Output of a DFT surrogate for materials that may not exist

M'-terbium tantalate / ML-DFT (r2SCAN) / DOS effective mass m*_DOS (holes): 2.58 m0
BiSiBO5 in P3_1, neutral O vacancy defect / ML-DFT (r2SCAN) / change in net magnetic moment per vacancy: -0.002 μ_B
aluminum phosphate in P3_121, C dopant on an O site, optimal growth conditions for forming the defect / ML-r²SCAN with HSE06 band edges (remark: further charges may be stable) / formation energy E_f of the defect with charge 0 for a Fermi level at the top of the valence band: 4.75 eV
Ba3Sr3C4N8 in P-6c2 / ML-DFT (r2SCAN) / mean longitudinal optical phonon energy: 37.1 meV
Y3Zn8Ni16Ir12 in P2_1 / ML-DFT (r2SCAN) / interband imaginary permittivity ε″ at 0.5 eV: 112
Y2SiSe in Cmcm / ML-DFT (r2SCAN) / daylight transmittance of a 10 nm film: 45.3 %
K2GeSi3O9 in P6_3/m / ML-DFT (r2SCAN) / vibrational free energy at 100 K: 85.7 meV atom⁻¹
PtLa6HfO12 in R-3 / ML-hybrid DFT (HSE06) / predicted smallest valence-to-conduction band separation at the same k-point: 3.67 eV
GeBiTaO6 in P4_2nm / ML-PBEsol+U / largest longitudinal piezoelectric charge coefficient: 8.5 pC/N
MgTl5P in P4/mmm / ML-DFT (r2SCAN) / (ρλ)_max (worst transport axis): 18.8 ×10⁻¹⁶ Ω m²
Sr2K3Ga4Ge in P-4m2 / ML-DFT (r2SCAN) / bare Drude plasma energy: 2.43 eV
Ba2Ca2Sb2O9 in P6_3/m / ML-r²SCAN+U and HSE06 / ionic contribution to the dielectric constant: 9.6